Q: What does ML-DD-RSH-CAM give for Te on Sb's site in SbAsO4 in P21/m (remark: further charges may be stable)?
A: The donor level (+/0) above E$_{v}$ is 3.65 eV.

Task: estimate the ML-r2SCAN with HSE06 band edges result for the S$_\text{O}$ defect in BaCd$_{2}$GaO$_{4}$F in I$\bar{4}$ (remark: further charges may be stable).
Answer: donor level (+/0) above E$_{v}$ 0.89 eV

Q: What does ML-r2SCAN with HSE06 band edges give for the Zn$_\text{Sn}$ defect in Zn$_{2}$SnGeSb$_{4}$ in I$\bar{4}$ (remark: further charges may be stable)?
A: The donor level (+/0) above E$_{v}$ is 0.01 eV.

Task: estimate the ML-hybrid DFT (HSE06) result for the F$_\text{O}$ defect in KAl(SO$_{4}$)$_{2}$ in C2/m (remark: further charges may be stable).
Answer: donor level (+/0) above E$_{v}$ 3.40 eV

Task: estimate the ML-r2SCAN+rVV10 with HSE06 band edges result for F on Te's site in MgTe2 in Pa-3 (remark: further charges may be stable).
Answer: donor level (+/0) above E$_{v}$ 0.14 eV

Q: What does ML-r2SCAN with HSE06 band edges give for Mg on Lu's site in LaLuO3 in Pnma (remark: further charges may be stable)?
A: The donor level (+/0) above E$_{v}$ is 0.63 eV.

Q: What does ML-r2SCAN+rVV10 with HSE06 band edges give for In on Sn's site in SnTe in Pnma (remark: further charges may be stable)?
A: The donor level (+/0) above E$_{v}$ is 0.10 eV.

Q: What does ML-hybrid DFT (HSE06) give for S on Zn's site in HgZnS2 in Pna21 (remark: further charges may be stable)?
A: The donor level (+/0) above E$_{v}$ is 0.74 eV.

Task: estimate the ML-hybrid DFT (HSE06) result for the V$_\text{Ge}$ defect in ZnGeAsP in I2$_{1}$2$_{1}$2$_{1}$ (remark: further charges may be stable).
Answer: donor level (+/0) above E$_{v}$ 0.17 eV

Task: estimate the ML-hybrid DFT (HSE06) result for the S$_\text{F}$ defect in BaF$_{2}$ in Fm$\bar{3}$m (remark: further charges may be stable).
Answer: donor level (+/0) above E$_{v}$ 3.65 eV

Task: estimate the ML-hybrid DFT (HSE06) result for interstitial O in Al4ZrO8 in C2/m (remark: further charges may be stable).
Answer: donor level (+/0) above E$_{v}$ 1.34 eV

Q: What does ML-r2SCAN+rVV10 with HSE06 band edges give for In vacancy in AgHg2InS4 in Cm (remark: further charges may be stable)?
A: The donor level (+/0) above E$_{v}$ is 0.42 eV.

Q: What does ML-hybrid DFT (HSE06) give for the F$_\text{O}$ defect in C$_{16}$H$_{16}$O$_{5}$S in P$\bar{1}$ (remark: further charges may be stable)?
A: The donor level (+/0) above E$_{v}$ is 1.07 eV.

Task: estimate the ML-hybrid DFT (HSE06) result for the W$_\text{Ta}$ defect in SrTaF$_{7}$ in P2$_{1}$/m (remark: further charges may be stable).
Answer: donor level (+/0) above E$_{v}$ 4.52 eV

Q: What does ML-DD-RSH-CAM give for the Li$_\text{Tl}$ defect in Li$_{3}$Tl(NO$_{3}$)$_{4}$ in R32 (remark: further charges may be stable)?
A: The donor level (+/0) above E$_{v}$ is 1.83 eV.

Q: What does ML-hybrid DFT (HSE06) give for the Pr$_\text{Ba}$ defect in BaGe$_{2}$O$_{4}$ in P$\bar{1}$ (remark: further charges may be stable; 4f levels left out)?
A: The donor level (+/0) above E$_{v}$ is 3.39 eV.

Q: What does ML-hybrid DFT (HSE06) give for I on Te's site in KAlTe2 in I-42d (remark: further charges may be stable)?
A: The donor level (+/0) above E$_{v}$ is 2.17 eV.

Q: What does ML-hybrid DFT (HSE06) give for the Nb$_\text{Hf}$ defect in HfMo$_{2}$O$_{8}$ in C2/c (remark: further charges may be stable)?
A: The donor level (+/0) above E$_{v}$ is 3.38 eV.

Q: What does ML-hybrid DFT (HSE06) give for Ir on O's site in YTaO4 in C2/c (remark: further charges may be stable)?
A: The donor level (+/0) above E$_{v}$ is 2.91 eV.

Task: estimate the ML-r2SCAN with HSE06 band edges result for the Mn$_\text{Mg}$ defect in MgTaO$_{3}$F in P$\bar{1}$ (remark: further charges may be stable).
Answer: donor level (+/0) above E$_{v}$ 2.83 eV

Q: What does ML-r2SCAN with HSE06 band edges give for the Te$_\text{In}$ defect in YInTeO$_{6}$ in P$\bar{3}$1c (remark: further charges may be stable)?
A: The donor level (+/0) above E$_{v}$ is 3.67 eV.

Q: What does ML-hybrid DFT (HSE06) give for As on Ga's site in Ga2AsSb in P-4m2 (remark: further charges may be stable)?
A: The donor level (+/0) above E$_{v}$ is 0.35 eV.

Q: What does ML-r2SCAN+rVV10 with HSE06 band edges give for O vacancy in Rb2AgNbO4 in Fddd (remark: further charges may be stable)?
A: The donor level (+/0) above E$_{v}$ is 1.68 eV.

Q: What does ML-DD-RSH-CAM give for the V$_\text{N}$ defect in Zr$_{3}$N$_{4}$ in Pnma (remark: further charges may be stable)?
A: The donor level (+/0) above E$_{v}$ is 1.97 eV.